Approximate values from a learned model for possibly hypothetical materials.

MnSi on N-terminated diamond(001)
functional: ML-r²SCAN with HSE06 band edges
remark: this method failed a lab check
electron barrier height: 3.10 eV

TiRe on a SiGe(110) substrate
functional: ML-r²SCAN with HSE06 band edges
remark: this method failed a lab check
electron barrier height: 0.55 eV

LaPt2 on an InAlP2(001) substrate
functional: ML-r²SCAN with HSE06 band edges
remark: this method failed a lab check
electron barrier height: 0.91 eV

Zr2Pd on ZnO(000-1)
functional: ML-r²SCAN with HSE06 band edges
remark: this method failed a lab check
electron barrier height: -0.11 eV

YGa6 on a diamond(001) substrate
functional: ML-r²SCAN with HSE06 band edges
remark: this method failed a lab check
electron barrier height: 4.63 eV

YRh5 on CdTe(110)
functional: ML-r²SCAN with HSE06 band edges
remark: this method failed a lab check
electron barrier height: -0.02 eV

Ti2Cu3 on a gallium nitride (0001) substrate
functional: ML-r²SCAN with HSE06 band edges
remark: this method failed a lab check
electron barrier height: 0.61 eV

molybdenum mononitride on an O-terminated diamond(001) substrate
functional: ML-r²SCAN with HSE06 band edges
remark: this method failed a lab check
electron barrier height: 3.17 eV

HfOs on a germanium(110) substrate
functional: ML-r²SCAN with HSE06 band edges
remark: this method failed a lab check
electron barrier height: 0.43 eV

ErZn12 on an indium arsenide (001) substrate
functional: ML-r²SCAN with HSE06 band edges
remark: this method failed a lab check; 4f levels left out
electron barrier height: -0.48 eV

MoSi2 on diamond(001)
functional: ML-r²SCAN with HSE06 band edges
remark: this method failed a lab check
electron barrier height: 4.48 eV

LaZn4 on an aluminum nitride (10-10) substrate
functional: ML-r²SCAN with HSE06 band edges
remark: this method failed a lab check
electron barrier height: 2.59 eV